| crystal | space group | theory | remark | ω_max(Γ) [cm⁻¹] |
|---|---|---|---|---|
| Bi1 O6 Pb2 Ra1 | Fm-3m | ML-r2SCANh | without LO-TO splitting | 538 |
| Hf1 Na3 O12 Ta1 Ti3 | Cc | ML-hybrid DFT (HSE06) | without LO-TO splitting | 921 |
| Fe1 Mn1 Ni1 Te3 | P21/m | ML-DFT (r2SCAN) | without LO-TO splitting | 250 |
| Ac1 Cs3 La2 S6 | P1 | ML-HSEsol | without LO-TO splitting | 266 |